Task: estimate the ML-r²SCAN+rVV10 result for the tetragonal Zr₃GeO₈(101)/zinc-blende ZnTe(110) interface (remark: this method failed a lab check).
Answer: interfacial work of separation 0.66 J/m2

Task: estimate the ML-r²SCAN+rVV10 result for C2/c YNbO4(010) on P2/c GdTaO4(11-1) (remark: this method failed a lab check).
Answer: interfacial work of separation 1.78 J/m2

Task: estimate the ML-r²SCAN+rVV10 result for F-43m AlP(100) on Pm-3m BaSnO3(110) (remark: this method failed a lab check).
Answer: interfacial work of separation 2.19 J/m2

Task: estimate the ML-r²SCAN+rVV10 result for I-42d MgGeP2(001) on Cmcm Ta3N5(110) (remark: this method failed a lab check).
Answer: interfacial work of separation 1.37 J/m2

Q: What does ML-r²SCAN+rVV10 give for the orthorhombic Zn₂SnO₄(100) [spinel (110)]/tetragonal CuGaSe₂(101) interface, fit 2 (remark: this method failed a lab check)?
A: The interfacial work of separation is 1.03 J/m2.

Q: What does ML-r²SCAN+rVV10 give for the antiperovskite Ti₃AlC(100)/Li₂Si(100) [I4/mmm] interface (remark: this method failed a lab check)?
A: The interfacial work of separation is 2.14 J/m2.

Q: What does ML-r²SCAN+rVV10 give for the tetragonal TaP(101)/rhombohedral LaSb₅O₁₂(101̄1) interface (remark: this method failed a lab check)?
A: The interfacial work of separation is 2.22 J/m2.

Task: estimate the ML-r²SCAN+rVV10 result for Im-3m Nb(110) on P63/mmc WS2(0001) (remark: this method failed a lab check).
Answer: interfacial work of separation 1.57 J/m2

Task: estimate the ML-r²SCAN+rVV10 result for the tetragonal ZrAl₃(001)/orthorhombic La₂TiO₅(001) interface (remark: this method failed a lab check).
Answer: interfacial work of separation 1.50 J/m2

Task: estimate the ML-r²SCAN+rVV10 result for the α-Ga(001)/tetragonal V₃B₂(201) interface (remark: this method failed a lab check).
Answer: interfacial work of separation 3.14 J/m2

Q: What does ML-r²SCAN+rVV10 give for the L12 ScRh₃(100)/cubic KMgF₃(100) interface (remark: this method failed a lab check)?
A: The interfacial work of separation is 0.89 J/m2.

Q: What does ML-r²SCAN+rVV10 give for the trigonal Se(101̄0)/hexagonal K₃As(0001) interface (remark: this method failed a lab check)?
A: The interfacial work of separation is 0.84 J/m2.

Q: What does ML-r²SCAN+rVV10 give for the hexagonal InN(112̄0)/monoclinic ZrSe₃(001) interface (remark: this method failed a lab check)?
A: The interfacial work of separation is 0.41 J/m2.

Q: What does ML-r²SCAN+rVV10 give for Fm-3m RbI(100) on P213 PdGa(100) (remark: this method failed a lab check)?
A: The interfacial work of separation is 0.49 J/m2.

Q: What does ML-r²SCAN+rVV10 give for the tetragonal Ta₂B(001)/orthorhombic LaAlO₃(100) interface (remark: this method failed a lab check)?
A: The interfacial work of separation is 2.27 J/m2.

Q: What does ML-r²SCAN+rVV10 give for the cubic CoAl(110)/half-Heusler HoAuSn(110) interface (remark: this method failed a lab check)?
A: The interfacial work of separation is 2.88 J/m2.